RbIn3S8 in C2/m | ML-r2SCAN+U (remark: without LO-TO splitting) | highest Γ-point phonon frequency: 469 cm-1
AlMo4N5 in Cmcm | ML-r2SCAN meta-GGA | intraband plasma frequency: 3.28 eV
junction between In0.625Al0.375As0.875Sb0.125 and cadmium sulfide, coherently strained to (110)-oriented InP | ML-HSE06+SOC (remark: this method failed a lab check) | valence band offset Ev(In0.625Al0.375As0.875Sb0.125) − Ev(CdS): 1.51 eV
YRhCa in Imma, (103) slab | ML-r2SCAN meta-GGA | work function Φ: 2.88 eV